Estimated by a model fitted to DFT

α-Al2O3 (R-3c), nearest-neighbor pair of P substituting for O and Li at an Al site | ML-estimated HSE06 | energy lowering upon pairing, Li_Al(-2) + P_O(+2) → Li_Al–P_O(0) 2.68 eV
monoclinic HfO2, nearest-neighbor pair of interstitial Ni and substitutional Y on the Hf sublattice | ML-HSE06 (remark: shallow levels aren't counted) | +2/+1 ionization level above the VBM 1.31 eV
diamond cubic Si, interstitial C next to interstitial Cu | ML-predicted HSE06 | binding energy for C_i(-1) + Cu_i(0) → C_i–Cu_i(-1) 1.61 eV
4H-SiC (P63mc), Cl on C's site next to interstitial Cl | ML-predicted HSE06 | energy released by the reaction Cl_C(+1) + Cl_i(-1) → Cl_C–Cl_i(0) 1.74 eV